Estimates for ideal, clean interfaces

Compound & Method & Remark & Interface separation energy [J/m²] \\
\hline
Co$_2$MnAl(111) deposited on Mo$_2$C(101) & ML-r²SCAN+rVV10 & - & 4.94 \\
cubic GaN(110) deposited on InS(010) & ML-r²SCAN+rVV10 & - & 1.78 \\
LaNi$_2$(100) deposited on SiO$_2$(001) (P4$_1$2$_1$2) & ML-r²SCAN+rVV10 & this method failed a lab check: work of separation & 4.14 \\
GdGaO$_3$(100) deposited on Gd$_2$O$_3$(110) & ML-r²SCAN+rVV10 & - & 1.26 \\
BaSnO$_3$(110) deposited on XeF$_4$(10-2) & ML-r²SCAN+rVV10 & - & 2.35 \\
rhombohedral InSe(0001) deposited on CaMg$_2$Sb$_2$(0001) & ML-r²SCAN+rVV10 & - & 0.31 \\
LaPd$_3$(110) deposited on MgAu(110) & ML-r²SCAN+rVV10 & - & 2.75 \\
P-6m2 MoC(11-20) on P2/c YTaO4(001) & ML-r²SCAN+rVV10 & this method failed a lab check: work of separation & 1.99 \\
PdSb$_2$(100) deposited on BaSnO$_3$(100) & ML-r²SCAN+rVV10 & this method failed a lab check: work of separation & 0.9 \\
LaRh(010) deposited on LiCl(100) & ML-r²SCAN+rVV10 & this method failed a lab check: work of separation & 0.4 \\
K$_3$Bi(0001) deposited on HfGeTe$_4$(010) & ML-r²SCAN+rVV10 & - & 0.53 \\
I4/mcm AgAuF4(110) on Cc Cu2GeSe3(010) & ML-r²SCAN+rVV10 & - & 0.68 \\